Estimated by a model fitted to DFT

{"formula": "orthorhombic palladium monogermanide (011)/tetragonal molybdenum dioxide (101) junction", "xc": "estimated r2SCAN+rVV10", "work of separation (WoS) [J/m²]": 1.46}
{"formula": "cubic ScPt₃(100)/orthorhombic V₃B₄(001) junction", "xc": "estimated r2SCAN+rVV10", "work of separation (WoS) [J/m²]": 4.69}
{"formula": "cubic tantalum(110)/rhombohedral lithium tantalate (11-20) junction", "xc": "estimated r2SCAN+rVV10", "remark": "this method failed a lab check: work of separation", "work of separation (WoS) [J/m²]": 2.43}
{"formula": "P-6m2 NbN(10-11) on Cmcm YGe3(010)", "xc": "estimated r2SCAN+rVV10", "work of separation (WoS) [J/m²]": 3.36}
{"formula": "monoclinic niobium ditelluride (10-1)/rhombohedral barium hexafluorostannate (01-12) junction", "xc": "estimated r2SCAN+rVV10", "remark": "this method failed a lab check: work of separation", "work of separation (WoS) [J/m²]": 0.25}
{"formula": "P63/mmc Zr2InN(0001) on P63/mmc LiNbO2(0001)", "xc": "estimated r2SCAN+rVV10", "remark": "this method failed a lab check: work of separation", "work of separation (WoS) [J/m²]": 1.03}
{"formula": "iron(110)/Ti-terminated titanium tin carbide (0001) stack", "xc": "estimated r2SCAN+rVV10", "remark": "this method has passed no lab check, and failed one on pairs that react", "interfacial cleavage energy [J/m²]": 4.64}
{"formula": "cubic lanthanum monosulfide (100)/cubic cuprous oxide (110) junction", "xc": "estimated r2SCAN+rVV10", "remark": "this method failed a lab check: work of separation", "work of separation (WoS) [J/m²]": 1.89}
{"formula": "monoclinic LiTa₃O₈(110)/orthorhombic zirconia(110) junction", "xc": "estimated r2SCAN+rVV10", "work of separation (WoS) [J/m²]": 1.12}
{"formula": "Fm-3m Pb(100) on R32 Ni3Se2(10-11)", "xc": "estimated r2SCAN+rVV10", "work of separation (WoS) [J/m²]": 0.87}
{"formula": "Fm-3m YB12(100) on Pm-3m NdCd(100)", "xc": "estimated r2SCAN+rVV10", "work of separation (WoS) [J/m²]": 3.72}
{"formula": "P63/mmc Ti2GaC(0001) on P4/mmm Sr2Nb5O9(001)", "xc": "estimated r2SCAN+rVV10", "work of separation (WoS) [J/m²]": 2.52}
{"formula": "Pm-3m Cu3Au(110) on P-3m1 SiTe2(0001)", "xc": "estimated r2SCAN+rVV10", "work of separation (WoS) [J/m²]": 1.53}
{"formula": "I41md TaAs(001) on Pbca HfO2(010)", "xc": "estimated r2SCAN+rVV10", "remark": "this method failed a lab check: work of separation", "work of separation (WoS) [J/m²]": 2.81}
{"formula": "hexagonal palladium silicide (10-10)/orthorhombic Y₄C₅(010) junction", "xc": "estimated r2SCAN+rVV10", "work of separation (WoS) [J/m²]": 3.24}
{"formula": "hexagonal rhenium(10-10)/hexagonal indium nitride (10-10) junction", "xc": "estimated r2SCAN+rVV10", "remark": "this method failed a lab check: work of separation", "work of separation (WoS) [J/m²]": 2.98}
{"formula": "monoclinic bismuth diselenide (10-1)/rhombohedral sodium yttrium sulfide (10-11) junction", "xc": "estimated r2SCAN+rVV10", "work of separation (WoS) [J/m²]": 0.94}
{"formula": "hexagonal zinc oxide (11-20)/tetragonal strontium tungstate (001) junction", "xc": "estimated r2SCAN+rVV10", "work of separation (WoS) [J/m²]": 1.28}
{"formula": "C2/m Pt3Si(11-1) on P3221 SiO2(10-10)", "xc": "estimated r2SCAN+rVV10", "remark": "this method failed a lab check: work of separation", "work of separation (WoS) [J/m²]": 2.31}
{"formula": "tetragonal ruthenium dioxide (101)/orthorhombic silver metagermanate (010) junction", "xc": "estimated r2SCAN+rVV10", "remark": "this method failed a lab check: work of separation", "work of separation (WoS) [J/m²]": 1.7}
{"formula": "cubic platinum(100)/cubic iridium(100) junction", "xc": "estimated r2SCAN+rVV10", "work of separation (WoS) [J/m²]": 5.96}
{"formula": "orthorhombic dimolybdenum carbide (101)/hexagonal molybdenum phosphide (10-11) junction", "xc": "estimated r2SCAN+rVV10", "work of separation (WoS) [J/m²]": 4.13}
{"formula": "Im-3m Ta(100) on Pm-3m MgAu(110)", "xc": "estimated r2SCAN+rVV10", "work of separation (WoS) [J/m²]": 2.91}
{"formula": "tetragonal Pt₃Ge(211)/cubic rhodium(111) junction", "xc": "estimated r2SCAN+rVV10", "work of separation (WoS) [J/m²]": 3.77}